Calculated results with some random noise added

Compound & Case & Method & Ε(0/-1) above the valence band maximum [eV] \\
\hline
bulk hexagonal BN & H_i defect and substitutional B on the N site on neighbouring sites & approximate HSE06 & 2.97 \\